- LiCu3S3 in R-3: ML-r2SCAN estimated E_gap 0.0 eV
- Cs2NpTa3O12 in R-3m: ML-r2SCAN estimated E_gap 1.0 eV
- phosphorus(III) fluoride in Fd-3m: ML-r2SCAN+rVV10 estimated E_gap 5.8 eV
- Cs3RbPtTe in P21/m: ML-r2SCAN+rVV10 estimated E_gap 1.8 eV
- Co3AlB3 in Pmma: ML-r2SCAN estimated E_gap 0.0 eV
- Y3Al2C2 in I4/mmm: ML-r2SCAN estimated E_gap 0.0 eV
- ordered CuTe0.25Se0.75 in Pmn21: ML-r2SCAN estimated E_gap 0.0 eV
- YPt6Fe4 in P-6m2: ML-r2SCAN estimated E_gap 0.0 eV